Note: every value here is a machine-learned estimate of the named method's result; none was calculated or measured. Some random noise has been added.

Density functional theory with ML-estimated hybrid DFT (HSE06) puts the binding energy Eb (neutral pair from neutral constituents, positive if bound) for interstitial Mo next to interstitial Nb in ZrSiO4 (I41/amd) at 1.9 eV.
As for LiF(110) (rock salt structure) covered first with 6.0e14 atoms/cm² of O and then with Ir(001) (remark: not checked against measurements), the relaxed film-substrate work of separation with ML-estimated DFT (r2SCAN) comes out at 0.5 J m⁻².
Within ML-estimated DFT (r2SCAN), the solute segregation energy (energy with the dopant at its preferred interface site less that with it in the semiconductor) for the Mg-on-Si substitution in the interfacial region of Cr3Ga (relaxed from COD 1524415)/Si(100) (remark: an idealized interface) comes to about -2.9 eV.
The entry for Mg at a site normally held by Si at the plane of contact between NiSi2 (fluorite type) and Si(110) (remark: an idealized interface) records the ML-estimated DFT (r2SCAN) segregation energy per dopant atom as about -3.2 eV.
For the interfacial work of separation (both surfaces relaxed, impurity retained by the one that binds it more strongly) for the Al(001)/TiSi2(111) (C54 structure) boundary decorated with C at 0.81 monolayer coverage (remark: not checked against measurements), the ML-estimated DFT (r2SCAN) value is about 1.28 J m⁻².
Note that the ML-estimated r2SCAN+rVV10 relaxed separation energy per unit area for the Au(111)/Ti-ended TiB2(0001) (aluminium diboride structure) boundary decorated with a sheet density of 1.3e15 B atoms per cm² (remark: this method has passed no lab check, and failed one on pairs that react) is 2.7 J m⁻².
For TiSi2(111) (C54 structure) coated with Al3Sc(111), with a sheet density of 1.3e15 F atoms per cm² at the boundary (remark: this method has passed no lab check, and failed one on pairs that react), we find the ML-estimated r2SCAN+rVV10 impurity-modified work of separation to be 0.8 J m⁻².
Next is As on Y's site next to interstitial S in cubic Y2O3 (Ia-3), where ML-estimated hybrid DFT (HSE06) puts the association energy for neutral defects (positive = bound) at about 4.11 eV.
The interfacial segregation energy obtained with ML-estimated DFT (r2SCAN) for an interface between ScGe and Ge(111) containing a single In atom replacing Ge (remark: an idealized interface) is -0.6 eV.
The binding energy (neutral pair from neutral constituents, > 0 is attractive) for O at an interstitial site adjacent to substitutional Mg (O_i–Mg_Si) in silicon, according to ML-estimated hybrid DFT (HSE06), is 1.5 eV.
System: As substituting for Si at the plane of contact between a-Y0.6B0.4O1.5 and Si(100) (remark: an idealized interface; a learned potential made the glass); functional: ML-estimated DFT (r2SCAN); interfacial segregation energy (energy at the preferred interface site, taking the semiconductor interior as zero): about -0.9 eV.
With the ML-estimated hybrid DFT (HSE06) functional, the binding energy (positive if they attract) (between neutral defects) for a C–Ti defect pair (C_Zr–Ti_i) in hafnium zirconate (#7, an ordered alloy) works out to about 4.07 eV.
For the Ru(0001)/MgGa2O4(001) (spinel structure) boundary decorated with Si at a dose of 7.2e14 cm^-2 (remark: this method failed a lab check: a work of adhesion's change between two substrates), the work of separation (relaxed separated slabs minus the joined interface, per unit area, with the impurity on its preferred side) at the ML-estimated r2SCAN+rVV10 level of theory is 1.7 J m⁻².
The ML-estimated hybrid DFT (HSE06) value of the overall binding energy for a vacancy with one Al and three In on neighbouring lattice sites in Si (remark: all defects neutral) is 6.38 eV.
For reference, the ML-estimated hybrid DFT (HSE06) total vacancy-dopant binding energy for a single Bi3SV defect in diamond-cubic Ge (Fd-3m) (remark: all defects neutral) is 6.95 eV.
